Machine-learning estimates, not calculations

[estimated r²SCAN+rVV10] Cmcm TiSi2(001) on P4/nmm HfSiS(001): work of separation per unit area = 0.84 J m-2
[estimated r²SCAN+rVV10] PdGe(011) (Pnma) on top of Tc(10-10) (P63/mmc): work of separation per unit area = 3.16 J m-2
[estimated r²SCAN+rVV10] YSi(010) (Cmcm) on top of ScSi(001) (Cmcm): work of separation per unit area = 1.54 J m-2
[estimated r²SCAN+rVV10] ScGe(111) (Cmcm) on top of CdS(10-10) (P63mc) (remark: this method failed a lab check: work of separation): work of separation per unit area = 0.93 J m-2
[estimated r²SCAN+rVV10] CaMg2N2(10-11) (P-3m1) on top of TlInTe2(110) (I4/mcm): work of separation per unit area = 0.61 J m-2
[estimated r²SCAN+rVV10] R-3m CdCN2(11-20) on Pnma CaZrO3(001): work of separation per unit area = 1.26 J m-2
[estimated r²SCAN+rVV10] NbIr(110) (P4/mmm) on top of ZrS(001) (P4/nmm): work of separation per unit area = 2.4 J m-2
[estimated r²SCAN+rVV10] I-42d AgAlTe2(110) on P42/mnm ZnF2(101): work of separation per unit area = 0.7 J m-2
[estimated r²SCAN+rVV10] Pb(001) on SnO2(110) (rutile structure) (remark: this method failed a lab check: a work of adhesion's change between two substrates): interface separation energy = 0.98 J m-2
[estimated r²SCAN+rVV10] Nb3Si2(110) (P4/mbm) on top of Ag2GeS3(100) (Cmc21) (remark: this method failed a lab check: work of separation): work of separation per unit area = 2.45 J m-2
[estimated r²SCAN+rVV10] TiGe2(010) (Fddd) on top of Ca2ZnN2(001) (I4/mmm) (remark: this method failed a lab check: work of separation): work of separation per unit area = 0.94 J m-2
[estimated r²SCAN+rVV10] Ba2ZnAs2(010) (Ibam) on top of HfO2(11-1) (P21/c): work of separation per unit area = 0.7 J m-2
[estimated r²SCAN+rVV10] Nb2C(100) (Pnma) on top of TmIn3(100) (Pm-3m): work of separation per unit area = 3.08 J m-2
[estimated r²SCAN+rVV10] Fm-3m TbTe(100) on P6/mmm TaB2(10-12): work of separation per unit area = 1.96 J m-2
[estimated r²SCAN+rVV10] Pnma Co2Si(100) on P21/c TaON(100) (remark: this method failed a lab check: work of separation): work of separation per unit area = 1.8 J m-2
[estimated r²SCAN+rVV10] TaC(100) (Fm-3m) on top of TbNiSb(100) (F-43m) (remark: this method failed a lab check: work of separation): work of separation per unit area = 1.89 J m-2
[estimated r²SCAN+rVV10] P-31c Ti6O(0001) on P-6m2 WC(11-20): work of separation per unit area = 6.38 J m-2
[estimated r²SCAN+rVV10] NbIr3(100) (Pm-3m) on top of Ir3Ge7(100) (Im-3m): work of separation per unit area = 4.02 J m-2
[estimated r²SCAN+rVV10] Fd-3m ScNi2(111) on P63/mmc Na3P(10-10) (remark: this method failed a lab check: work of separation): work of separation per unit area = 1.79 J m-2
[estimated r²SCAN+rVV10] Fm-3m Ca(110) on P63/mmc Tm(0001): work of separation per unit area = 1.49 J m-2
[estimated r²SCAN+rVV10] GeSe(100) (Pnma) on top of Th3N4(0001) (R-3m): work of separation per unit area = 0.69 J m-2
[estimated r²SCAN+rVV10] AgScSe2(10-10) (P-3m1) on top of GeF2(011) (P212121): work of separation per unit area = 0.39 J m-2
[estimated r²SCAN+rVV10] V(110) (Im-3m) on top of MgAl2Se4(0001) (R-3m) (remark: this method failed a lab check: work of separation): work of separation per unit area = 0.89 J m-2
[estimated r²SCAN+rVV10] Ag(001) on RhSi(110) (FeSi structure) (remark: this method has passed no lab check, and failed one on pairs that react): interface separation energy = 2.14 J m-2